README: all listed values are machine-learned estimates of what the stated method would give and should not be cited as calculations or measurements. Some random noise has been added.

Note on a complex of interstitial C and a single O interstitial at nearest-neighbour separation in In2O3: pair dissociation energy (energy needed to split the neutral pair into isolated neutral defects) with ML-predicted HSE06 is about 3.5 eV.
We consider TiN(001) (rock salt structure) covered first with S at a dose of 8.4e14 cm^-2 and then with Pd(001) (remark: not checked against measurements), for which the ML-predicted r2SCAN relaxed work of adhesion is 1.0 J/m2.
Property: association energy (energy released on pairing, with all species neutral); system: Ga on the Y sublattice adjacent to an interstitial S atom in Y2O3; ML-predicted HSE06 value: about 1.66 eV.
For the Ag(001)/C40-type NbSi2(11-21) interface with an amount of B equivalent to 0.87 ML (remark: not checked against measurements), the work of adhesion (energy per area to part the interface into relaxed surfaces, leaving the impurity where the energy is lower) at the ML-predicted r2SCAN level of theory is 1.2 J/m2.
Entry for the Na(110)/rhombohedral perovskite-type LaAlO3(10-10) interface with 1.0e15 N atoms per square centimetre (remark: not checked against measurements): ML-predicted r2SCAN relaxed separation work = 0.38 J/m².
Method: ML-predicted HSE06; property: pair binding energy; structure: a defect pair in rutile GeO2 with interstitial W next to one Ti atom in place of a host Ge atom (remark: all defects neutral); value: about 1.1 eV.
Q: What is the ML-predicted r2SCAN+rVV10 relaxed work of separation (impurity left on the energetically preferred surface) for the Pt(001)/Li-ended LiAlO2(101) (γ-LiAlO2 structure) interface with O at 0.38 monolayer coverage (remark: this method failed a lab check: a work of adhesion's change between two substrates)? A: about 1.1 J/m².
The short answer is that the ML-predicted HSE06 cumulative binding energy for a monovacancy with one Be and two In substituted in its first shell in germanium (remark: all defects neutral) is 2.7 eV.
Checked the ML-predicted r2SCAN interface segregation energy (lowest-energy interface site minus semiconductor bulk site) for Ag at an interstitial site at the interface between TiGe2 (C54) and Ge(111) (remark: an idealized interface) and got -1.4 eV.
The ML-predicted HSE06 data give the binding energy (cost of moving the two defects far apart, all species neutral) for a defect pair in Si with Na substituting for Si next to Ga at a site normally held by Si as 1.2 eV.
Evaluating the full dissociation energy (cost of separating the cluster into a vacancy and individual dopants, all neutral) for a vacant site bordered by one As and three Bi in substitutional positions in germanium with ML-predicted HSE06 gives about 6.37 eV.
Entry for an extra Sc atom between lattice sites bound to the vacancy-dopant cluster TeV in silicon: ML-predicted HSE06 trapping energy (energy released when the neutral cluster binds one more neutral interstitial) = 2.92 eV.
Evaluating the interface segregation energy for N at a site normally held by Si placed at the WGe2-on-Si(110) interface (remark: an idealized interface) with ML-predicted r2SCAN gives about -1.6 eV.
